| Formula | Space group | Method | Hole effective mass [m0] |
|---|---|---|---|
| tetragonal potassium lanthanum niobium oxide KLaNb4O12 | #139 | ML-r2SCAN | 3.2 |